Sr0.5Pb0.5TiO3/NaTaO3 on Sr0.5Pb0.5Zr0.25Ti0.75O3(001) by an ML model of a dielectric-dependent hybrid + SOC (remark: this method failed a lab check) => valence band offset ΔE$_{v}$ (positive if lower in the second layer) 1.17 eV
tetragonal GeS$_{2}$ [I$\bar{4}$2d], H$_\text{i}$ center by an ML model of the study of a defect (r2SCAN, against HSE06's band edges) (remark: further charges may be stable) => formation energy of the defect with the Fermi level at mid-gap, under growth conditions that favour it 1.37 eV